Rough figures, taken from calculations and perturbed at random

zinc-blende GaAs, complex of Cu on the Ga site and O replacing an As atom | approximate HSE06 (remark: the host may rearrange around O_As(-1)) | binding energy for E_F pinned at the conduction band's bottom: 0.21 eV